* cubic W3Nb [No. 223], (100)-oriented surface: ML-DFT (r2SCAN) work function φ 4.29 eV
* SrNPb2 [P4/mmm], (001) surface: ML-DFT (r2SCAN) work function φ 3.26 eV
* rhombohedral Zr5C4O [No. 166], (0001)-oriented surface: ML-DFT (r2SCAN) work function φ 4.13 eV
* rhombohedral SnFe8Hf3 [No. 160], (0001)-oriented surface: ML-DFT (r2SCAN) work function φ 4.47 eV
* Ca3SnO [Pm-3m], (211) surface: ML-DFT (r2SCAN) work function φ 2.37 eV
* trigonal Y4Ge3 [No. 156], (01-12)-oriented surface: ML-DFT (r2SCAN) work function φ 3.40 eV
* tetragonal Os4Ta3Fe [No. 141], (213)-oriented surface: ML-DFT (r2SCAN) work function φ 4.40 eV
* trigonal Sn2Pt4Li3 [No. 164], (01-12)-oriented surface: ML-DFT (r2SCAN) work function φ 4.04 eV